Output of a DFT surrogate for known or invented materials (not simulated directly).

* KSrF2Cl [Cmcm]: ML-r²SCAN+rVV10 shifted to the HSE06 gap Δn (long-wavelength limit) 0.0211
* CrNbO4 [Pbcn]: ML-r²SCAN shifted to the HSE06 gap Δn (long-wavelength limit) 0.095
* Cs4Cu6S5 [P31m]: ML-r²SCAN+rVV10 shifted to the HSE06 gap Δn (long-wavelength limit) 0.176
* C16H14BrCuN2O [P-1]: ML-r²SCAN+rVV10 shifted to the HSE06 gap Δn (long-wavelength limit) 0.49